Calculated results with some random noise added

Mg on Hf's site next to Zr on Hf's site in HfO2 in Pca21 was studied in approximate HSE (remark: the host may rearrange around Mg_Hf–Zr_Hf(+1); the host may rearrange around Mg_Hf(+1)), where its pairing energy for Mg$_{Hf}^{1+}$ + Zr$_{Hf}^{0}$ ⇌ (Mg$_{Hf}$–Zr$_{Hf}$)$^{1+}$ (energy released on pairing) equals 0.44 eV.